Rough figures, taken from calculations and perturbed at random

When F substituting for O and an empty O lattice site side by side in cubic In2O3 is calculated with approximate HSE06, the binding energy evaluated at mid-gap is -0.97 eV.